Output of a DFT surrogate for materials that may not exist:

With ML-r2SCAN with HSE06 band edges, we obtain for the Zn_W defect in monoclinic Zn2MoO7W (space group P2_1) (in the growth that favours it most) (remark: further charges may be stable) a formation energy E_f of the defect with charge +2 for a Fermi level at the top of the valence band of 3.28 eV. Calculations on the Si_N defect in trigonal Zr2N2S (space group P-3m1) (in the growth that favours it most) with ML-r2SCAN with HSE06 band edges (remark: further charges may be stable) yield a formation energy E_f of the defect with charge +2 for a Fermi level at the top of the valence band of 2.38 eV. With ML-r2SCAN with HSE06 band edges, we obtain for the C_O defect in tetragonal calcium manganese oxide CaMn4O5 (space group I4/m) (in the growth that favours it most) (remark: further charges may be stable) a formation energy E_f of the defect with charge +2 for a Fermi level at the top of the valence band of 2.16 eV. With ML-r2SCAN with HSE06 band edges, we obtain for the v_B defect in cubic B2Ge2O7 (space group Fd-3m) (in the growth that favours it most) (remark: further charges may be stable) a formation energy E_f of the defect with charge +2 for a Fermi level at the top of the valence band of 2.78 eV. With ML-r2SCAN with HSE06 band edges, we obtain for the v_O defect in trigonal C7H8MnO7 (space group P3_221) (in the growth that favours it most) (remark: further charges may be stable) a formation energy E_f of the defect with charge +2 for a Fermi level at the top of the valence band of 0.44 eV. Calculations on the Pt_Si defect in orthorhombic strontium silicide Sr2Si (space group Pnma) (in the growth that favours it most) with ML-r2SCAN with HSE06 band edges (remark: further charges may be stable) yield a formation energy E_f of the defect with charge +2 for a Fermi level at the top of the valence band of 0.28 eV. With ML-r2SCAN with HSE06 band edges, we obtain for the P_S defect in tetragonal YSF (space group P4/nmm) (in the growth that favours it most) (remark: further charges may be stable) a formation energy E_f of the defect with charge +2 for a Fermi level at the top of the valence band of -0.06 eV. Calculations on the v_S defect in tetragonal silver indium lanthanum sulfide Ag2InLaS4 (space group I-4) (in the growth that favours it most) with ML-r2SCAN with HSE06 band edges (remark: further charges may be stable) yield a formation energy E_f of the defect with charge +2 for a Fermi level at the top of the valence band of 0.61 eV. Calculations on the Te_i defect in monoclinic MgP8Te (space group P2_1/m) (in the growth that favours it most) with ML-r2SCAN with HSE06 band edges (remark: further charges may be stable) yield a formation energy E_f of the defect with charge +2 for a Fermi level at the top of the valence band of 1.63 eV. With ML-r2SCAN with HSE06 band edges, we obtain for the v_Bi defect in tetragonal gadolinium bismuth oxide GdBi3O6 (space group I-42m) (in the growth that favours it most) (remark: further charges may be stable) a formation energy E_f of the defect with charge +2 for a Fermi level at the top of the valence band of 1.76 eV. Calculations on the N_P defect in triclinic strontium phosphide SrP8 (space group P-1) (in the growth that favours it most) with ML-r2SCAN with HSE06 band edges (remark: further charges may be stable) yield a formation energy E_f of the defect with charge +2 for a Fermi level at the top of the valence band of 1.97 eV. With ML-r2SCAN with HSE06 band edges, we obtain for the v_Y defect in monoclinic calcium yttrium oxide CaY4O7 (space group C2/c) (in the growth that favours it most) (remark: further charges may be stable) a formation energy E_f of the defect with charge +2 for a Fermi level at the top of the valence band of 3.92 eV. With ML-r2SCAN+rVV10 with HSE06 band edges, we obtain for the v_Hg defect in orthorhombic mercury magnesium telluride HgMgTe2 (space group Pmn2_1) (in the growth that favours it most) (remark: further charges may be stable) a formation energy E_f of the defect with charge +2 for a Fermi level at the top of the valence band of 1.48 eV. Calculations on the Pd_Mo defect in hexagonal molybdenum selenide MoSe2 (space group P6_3/mmc) (in the growth that favours it most) with ML-r2SCAN+rVV10 with HSE06 band edges (remark: further charges may be stable) yield a formation energy E_f of the defect with charge +2 for a Fermi level at the top of the valence band of 2.97 eV. With ML-r2SCAN with HSE06 band edges, we obtain for the Te_i defect in trigonal Ca3TeS2 (space group P-3m1) (in the growth that favours it most) (remark: further charges may be stable) a formation energy E_f of the defect with charge +2 for a Fermi level at the top of the valence band of 2.58 eV. Calculations on the N_S defect in monoclinic TlPS (space group P2_1/c) (in the growth that favours it most) with ML-r2SCAN with HSE06 band edges (remark: further charges may be stable) yield a formation energy E_f of the defect with charge +2 for a Fermi level at the top of the valence band of 2.46 eV. Calculations on the v_W defect in double perovskite WCaSr2O6 (space group P2_1/c) (in the growth that favours it most) with ML-r2SCAN with HSE06 band edges (remark: further charges may be stable) yield a formation energy E_f of the defect with charge +2 for a Fermi level at the top of the valence band of 3.50 eV. Calculations on the v_O defect in rhombohedral magnesium beryllium oxide MgBeO2 (space group R3m) (in the growth that favours it most) with ML-r2SCAN with HSE06 band edges (remark: further charges may be stable) yield a formation energy E_f of the defect with charge +2 for a Fermi level at the top of the valence band of -5.49 eV. Calculations on the Cr_Ca defect in orthorhombic calcium hydride CaH2 (space group Pnma) (in the growth that favours it most) with ML-r2SCAN with HSE06 band edges (remark: further charges may be stable) yield a formation energy E_f of the defect with charge +2 for a Fermi level at the top of the valence band of -1.54 eV. Calculations on the As_Ga defect in tetragonal Ga2InSiAs5 (space group I-4m2) (in the growth that favours it most) with ML-r2SCAN+rVV10 with HSE06 band edges (remark: further charges may be stable) yield a formation energy E_f of the defect with charge +2 for a Fermi level at the top of the valence band of 0.74 eV. With ML-r2SCAN+rVV10 with HSE06 band edges, we obtain for the v_S defect in tetragonal zinc tin sulfide Zn2SnS4 (space group I-4) (in the growth that favours it most) (remark: further charges may be stable) a formation energy E_f of the defect with charge +2 for a Fermi level at the top of the valence band of 0.14 eV. Calculations on the Ag_Rb defect in monoclinic HoRbP2O7 (space group P2_1/c) (in the growth that favours it most) with ML-r2SCAN with HSE06 band edges (remark: further charges may be stable) yield a formation energy E_f of the defect with charge +2 for a Fermi level at the top of the valence band of -0.93 eV. With ML-r2SCAN+rVV10 with HSE06 band edges, we obtain for the v_Cd defect in monoclinic zinc cadmium selenide Zn2CdSe3 (space group Cc) (in the growth that favours it most) (remark: further charges may be stable) a formation energy E_f of the defect with charge +2 for a Fermi level at the top of the valence band of 1.73 eV. Calculations on the Co_Ga defect in orthorhombic lanthanum gallium oxide La3GaO6 (space group Cmc2_1) (in the growth that favours it most) with ML-r2SCAN with HSE06 band edges (remark: further charges may be stable) yield a formation energy E_f of the defect with charge +2 for a Fermi level at the top of the valence band of -2.12 eV.